Crystal & Space group & Functional & Result \\
\hline
RbLaSiS4 & P21 & ML-r2SCAN+rVV10 and r2SCAN & highest infrared intensity among the vibrational modes 453 km/mol \\
Ce$_{2}$PtSn$_{8}$ & P4/mmm, #123 & ML-DFT (r2SCAN) & Young modulus 75 GPa \\